Crystal	Symmetry	System	Functional	Remark	Transition level above valence band (+1/0) [eV]
monoclinic strontium tantalum fluoride SrTaF7	P21/m, monoclinic	W_{Ta}	ML-DFT-HSE06	further charges may be stable	4.52
monoclinic Tm2Te4O11	C2/c, monoclinic	V_{Te}	ML-r2SCAN with HSE06 band edges	further charges may be stable; 4f levels left out	1.14
monoclinic BeK2SiS4	C2, monoclinic	S_{i}	ML-DFT-HSE06	further charges may be stable	0.53
tetragonal lithium gallium ditelluride (LiGaTe2)	I-42d, tetragonal	Li_{i}	ML-r2SCAN with HSE06 band edges	further charges may be stable	2.31
Si	Fd-3m	interstitial Fe	ML-DFT-HSE06	further charges may be stable	0.61
monoclinic strontium tin oxide Sr3SnO5	P21, monoclinic	Cl_{O}	ML-DD-RSH-CAM	further charges may be stable	5.13
orthorhombic yttrium titanium oxide Y4Ti3O12	P2221, orthorhombic	V_{O}	ML-DFT-HSE06	further charges may be stable	4.14
cubic sodium platinum hydride Na2PtH6	Fm-3m, cubic	Pt_{Na}	ML-r2SCAN with HSE06 band edges	further charges may be stable	2.38
hexagonal zinc(II) oxide (ZnO)	P63mc, hexagonal	Ag_{Zn}	ML-DFT-HSE06	further charges may be stable	0.23
CsAsS2	Pbca	S vacancy	ML-DFT-HSE06	further charges may be stable	0.79
CdIn4P4Se	R3m	P vacancy	ML-DD-RSH-CAM	further charges may be stable	1.07
orthorhombic CaGe2O5	Cmce, orthorhombic	Ca_{i}	ML-r2SCAN with HSE06 band edges	further charges may be stable	4.14
rhombohedral Ga2C3N6	R-3c, rhombohedral	N_{Ga}	ML-DD-RSH-CAM	further charges may be stable	1.15
monoclinic calcium gallium tin nitride Ca2GaSnN3	C2/m, monoclinic	V_{N}	ML-DFT-HSE06	further charges may be stable	1.66
cubic silver vanadium sulfide Ag3VS4	P-43m, cubic	S_{i}	ML-DFT-HSE06	further charges may be stable	0.01
hexagonal CuLa3SiSe7	P63, hexagonal	F_{Se}	ML-DD-RSH-CAM	further charges may be stable	2.33
Cd3BeSe4	P-43m	Al on Be's site	ML-r2SCAN+rVV10 with HSE06 band edges	further charges may be stable	2.10
orthorhombic magnesium molybdenum zirconium oxide MgMoZrO6	Pnma, orthorhombic	Al_{Mg}	ML-r2SCAN+rVV10 with HSE06 band edges	further charges may be stable	3.24
monoclinic magnesium molybdenum nitride Mg2MoN3	C2/m, monoclinic	N_{i}	ML-r2SCAN with HSE06 band edges	further charges may be stable	0.76
AgGa3P2Te2	P-4m2	Te on P's site	ML-r2SCAN+rVV10 with HSE06 band edges	further charges may be stable	0.88
MgTe	F-43m	Sc on Mg's site	ML-r2SCAN+rVV10 with HSE06 band edges	further charges may be stable	2.45
tetragonal barium mercury sulfide BaHg2S2	I41/amd, tetragonal	Ba_{Hg}	ML-r2SCAN+rVV10 with HSE06 band edges	further charges may be stable	0.55
rhombohedral rubidium bismuth sulfide RbBiS2	R-3m, rhombohedral	Rb_{i}	ML-DFT-HSE06	further charges may be stable	2.07
GaN	P63mc	Ga on N's site	ML-DFT-HSE06	further charges may be stable	2.06
monoclinic barium calcium aluminum phosphide Ba2CaAl2P4	C2/m, monoclinic	Si_{P}	ML-DFT-HSE06	further charges may be stable	0.18
monoclinic strontium molybdate(VI) (SrMoO4)	P21/c, monoclinic	F_{O}	ML-r2SCAN with HSE06 band edges	further charges may be stable	4.23
tetragonal Sr2OS	P4/nmm, tetragonal	N_{O}	ML-DFT-HSE06	further charges may be stable	0.99
monoclinic zinc pyrovanadate (Zn2V2O7)	C2/c, monoclinic	Cl_{O}	ML-DFT-HSE06	further charges may be stable	2.28
Nd3AgSiS7	P63	Si vacancy	ML-r2SCAN with HSE06 band edges	further charges may be stable; 4f levels left out	1.10
monoclinic barium molybdate(VI) (BaMoO4)	P21/c, monoclinic	V_{O}	ML-DD-RSH-CAM	further charges may be stable	5.42
tetragonal Ti2Tb2O5S2	I4/mmm, tetragonal	Ru_{i}	ML-DFT-HSE06	further charges may be stable; 4f levels left out	1.41